* monoclinic RhMo₄Co₁₀Al in Cm: ML-r²SCAN plasma frequency 2.07 eV
* tetragonal RhNi₂ScB in P4/mmm: ML-r²SCAN plasma frequency 3.61 eV
* orthorhombic In₃Pt₅La₂ in Ibam: ML-r²SCAN plasma frequency 2.83 eV
* tetragonal Al₁₂Zn₁₆Sb in P4/mmm: ML-r²SCAN plasma frequency 7.91 eV
* orthorhombic Ga₃Co₄ in Pnma: ML-r²SCAN plasma frequency 2.76 eV
* N2Ag6Mg in C2/m: ML-r²SCAN plasma frequency 3.71 eV
* orthorhombic Sn₃Pd₄Sr₂ in Cmce: ML-r²SCAN plasma frequency 3.56 eV
* orthorhombic MoTi in Imma: ML-r²SCAN plasma frequency 5.34 eV
* monoclinic Co₂Dy₃Ge₄ in C2/m: ML-r²SCAN plasma frequency 2.16 eV
* trigonal BiSnCu₂ in P3m1: ML-r²SCAN plasma frequency 7.13 eV
* hexagonal MnLa₆Te₂ in P6̄2m: ML-r²SCAN+rVV10 plasma frequency 1.68 eV
* monoclinic AlRh₃Mg₂ in C2/m: ML-r²SCAN plasma frequency 5.44 eV
* NdNi2Al3 in P6/mmm: ML-r²SCAN plasma frequency 4.57 eV
* Ca3Hf2ZrP6 in C2/m: ML-r²SCAN plasma frequency 2.05 eV
* orthorhombic ZnSc₂ in Pnma: ML-r²SCAN plasma frequency 1.27 eV
* tetragonal ZnRh₂Zr in P4/mmm: ML-r²SCAN, from the Fermi surface mean plasma frequency 2.79 eV
* Ni10Ti3Sb3 in P-62m: ML-r²SCAN plasma frequency 2.08 eV
* orthorhombic Rh₃Pd₃Ir₁₂Nb₁₂Ta₂ in Pmmm: ML-r²SCAN plasma frequency 4.46 eV
* orthorhombic AlOsCa in Pnma: ML-r²SCAN plasma frequency 3.25 eV
* orthorhombic SrSiAg₂Ge in Pbcn: ML-r²SCAN plasma frequency 4.31 eV
* monoclinic MoNb₁₄TaC₁₆ in C2/m: ML-r²SCAN plasma frequency 5.23 eV
* monoclinic CoZn₃Al₃Ca₄ in P2/m: ML-r²SCAN plasma frequency 2.98 eV
* SrMgFe2Si in P4/nmm: ML-r²SCAN plasma frequency 2.20 eV
* monoclinic AlInMg in P2₁/m: ML-r²SCAN plasma frequency 7.33 eV